Estimates, from a fitted model

For each compound: ML-estimated band-gap energy [electron-volts]; ML-estimated thermal conductivity [W/m·K]; ML-estimated enthalpy of formation [eV/atom]; ML-estimated elastic modulus E [GPa]
Na2Zn3Ge2S8: 3.18 1.64 -0.90 45.1
ZnCa2S3: 3.54 2.51 -1.92 81
Cu0.1Ag7.9GeS6: 1.20 0.268 -0.20 37.1
Ga1.53Fe0.47O3: 2.81 8.2 -2.09 218
YLaMg3Se6: 2.26 1.16 -1.78 72
HfCa6S8: 3.12 2.59 -2.31 90
SrK2GeS4: 3.76 1.32 -1.46 34.5
Tl2CdSnS4: 1.87 0.64 -0.52 33.7
InN0.86As0.14: 0.60 22.6 -0.09 126
Tb6HgSi2S14: 2.57 0.85 -1.78 86
Cr6Be2Sr3SeO22: 2.16 2.42 -2.20 66
Er3AlS6: 2.98 1.71 -2.09 88
Ga0.5Cd0.5Sb0.45Se0.55: 1.07 4.08 -0.45 60
Li0.98Na0.02Br: 7.37 1.43 -1.82 38.8
CsPbBr1.66Cl1.34: 2.55 0.349 -1.53 20.8
SnS0.2Se0.8: 0.90 1.12 -0.47 46.8
Ce0.92La0.08O1.885: 3.23 8.4 -3.80 209
La2Ge2Te7: 0.40 0.67 -0.88 39.2
SnAg2Be4Sr7O14: 3.35 1.46 -2.67 122
Ca0.97Eu0.03ZrN2: 1.90 7.2 -1.75 283
In2K2Cl6: 3.38 0.79 -1.64 18.7
La3Ag0.82SnSe2.1S4.9: 2.20 0.81 -1.74 72
Cd0.9991V0.0009Se: 1.76 7.0 -0.74 41.8
Cu0.892Ga5.503S0.05Se7.555: 1.92 2.57 -0.74 63